Rough figures, taken from calculations and perturbed at random

The Ge_Si-Pt_Si complex in silicon was studied in approximate HSE06, where its distance of the +2/+1 level below the conduction band equals 1.52 eV. Within approximate HSE06, a B_N substitution in hexagonal BN is found to have a ε(-1/-2) measured down from the conduction band edge of 0.98 eV. The Hf_In-O_i complex in InGaZnO4 (P2/m) (an ordered alloy) was studied in approximate HSE06, where its energy of the +1/-1 transition below the conduction band bottom equals 0.41 eV. Within approximate HSE06, the nearest-neighbour pair of one C atom in place of a host Ge atom and the Ge vacancy in germanium (remark: at or just beyond a band edge in HSE06) is found to have a -3/-4 transition level relative to the CBM (downward) of -0.2 eV.